A fitted model's guesses for known or invented materials (not calculations):

compound; functional; remark; Young's modulus E [GPa]
a-Ir0.47Co0.28Ta0.13B0.12; ML-DFT (r2SCAN); "a learned potential made the glass; the modulus is about 15% above a fully relaxed glass's"; 176
non-crystalline Al0.85Ba0.15O1.425; ML-r²SCAN+rVV10; a learned potential made the glass; 109
a-Fe0.51Ta0.26B0.23; ML-DFT (r2SCAN); "a learned potential made the glass; the modulus is about 15% above a fully relaxed glass's"; 187
amorphous Al49La29Hf13Si9 oxynitride with 18% N; ML-r²SCAN+rVV10; a learned potential made the glass; 113
amorphous Zn80Sn14Si6 oxide; ML-r²SCAN+rVV10; a learned potential made the glass; 98
non-crystalline In0.52Zn0.28Ga0.1Na0.1O1.26; ML-r²SCAN+rVV10; a learned potential made the glass; 97
amorphous Si93O7 at 2.453 g/cm³; ML-r²SCAN+rVV10; a learned potential made the glass; 120
non-crystalline Al0.39Si0.36Hf0.25O1.805; ML-r²SCAN+rVV10; a learned potential made the glass; 108
a-Zr0.71Fe0.17Ti0.12; ML-DFT (r2SCAN); "a learned potential made the glass; the modulus is about 15% above a fully relaxed glass's"; 66
amorphous Al66W18Ta16 oxide; ML-r²SCAN+rVV10; a learned potential made the glass; 103
non-crystalline Bi0.42Ga0.05Se0.53; ML-r²SCAN+rVV10; a learned potential made the glass; 24.7
amorphous Ni22Co48B30; ML-DFT (r2SCAN); "a learned potential made the glass; the modulus is about 15% above a fully relaxed glass's"; 182
a-Co0.54Fe0.19Mg0.05B0.22; ML-DFT (r2SCAN); "a learned potential made the glass; the modulus is about 15% above a fully relaxed glass's"; 171
non-crystalline BSiOxNy (B:Si = 58:42, O:N = 60:40); ML-r²SCAN+rVV10; a learned potential made the glass; 82
non-crystalline Zr0.54Ta0.27Si0.12Nb0.07O2.17; ML-r²SCAN+rVV10; a learned potential made the glass; 109
amorphous Fe75B10Mo10W5; ML-DFT (r2SCAN); "a learned potential made the glass; the modulus is about 15% above a fully relaxed glass's"; 158